Surrogate-model predictions

compound  method  remark  result
Ta(110)–MgSiN₂(100) (β-NaFeO2 type) interface  ML-r2SCAN+rVV10  this method failed its lab check  interface separation energy 2.73 J/m^2
Ag(001) on Al2SiO5(001) (andalusite structure)  ML-r2SCAN+rVV10  this method failed a lab check: a work of adhesion's change between two substrates  interface separation energy 0.68 J/m^2
cubic ScN(100) deposited on hexagonal WS₂(0001)  ML-r2SCAN+rVV10  -  work of separation per unit area 0.47 J/m^2
P63/mmc AlTi4N3(0001) on R-3m Ti5Al2C3(0001)  ML-r2SCAN+rVV10  -  work of separation per unit area 4.84 J/m^2
hexagonal close-packed Lu(0001) deposited on orthorhombic Nb₃B₄(001)  ML-r2SCAN+rVV10  -  work of separation per unit area 4.06 J/m^2
orthorhombic V₆Si₅(010) deposited on monoclinic ScNbO₄(010)  ML-r2SCAN+rVV10  this method failed a lab check: work of separation  work of separation per unit area 1.49 J/m^2
Ce(001)–LaScO₃(100) (orthorhombic perovskite type) interface  ML-r2SCAN+rVV10  this method failed a lab check: a work of adhesion's change between two substrates  interface separation energy 1.7 J/m^2
orthorhombic Cu₂GeTe₃(010) deposited on α-Ti₂Se(100)  ML-r2SCAN+rVV10  -  work of separation per unit area 2.24 J/m^2